Estimated by a model fitted to DFT

{"formula": "zinc-blende GaAs", "sg": "F-43m", "case": "Mo on Ga's site next to interstitial Li", "xc": "ML-predicted HSE06", "pair binding energy at total charge +2 [eV]": -0.16}
{"formula": "low quartz (SiO2)", "case": "F_i interstitial beside Sc replacing a Si atom", "xc": "ML-estimated HSE06", "binding energy when E_F lies at the valence band's top [eV]": 0.87}
{"formula": "GaN", "sg": "P63mc", "case": "Ta migration by the interstitial mechanism, wurtzite, charge 0", "xc": "ML-estimated HSE06", "long-range migration barrier [eV]": 1.47}
{"formula": "monoclinic HfO2", "case": "P at an O site next to a Si atom occupying a Hf site", "xc": "ML-HSE06", "remark": "shallow levels aren't counted", "thermodynamic charge transition level (+3/-1) from the valence band [eV]": 2.75}
{"formula": "h-BN", "sg": "P63/mmc", "case": "first-neighbour pair formed by the C_N substitutional defect and Y substituting for B", "xc": "surrogate HSE06", "remark": "shallow levels aren't counted", "+3/+2 thermodynamic level below the CBM [eV]": 5.51}
{"formula": "baddeleyite (ZrO2)", "case": "Hf substituting for Zr as a nearest neighbour of W substituting for Zr", "xc": "ML-predicted HSE06", "binding energy of the complex formed via Hf_Zr(0) + W_Zr(0) → Hf_Zr–W_Zr(0) [eV]": 0.02}
{"formula": "wurtzite AlN", "case": "B replacing an Al atom next to a La atom occupying an Al site", "xc": "ML-HSE06", "energy gain upon B_Al(+1) + La_Al(0) → B_Al–La_Al(+1) [eV]": 0.98}
{"formula": "germanium", "case": "Ga_Ge substitution next to interstitial Co", "xc": "estimated HSE06", "charge-conserving binding energy for Ga_Ge(-1) + Co_i(+1) → Ga_Ge–Co_i(0) [eV]": 0.42}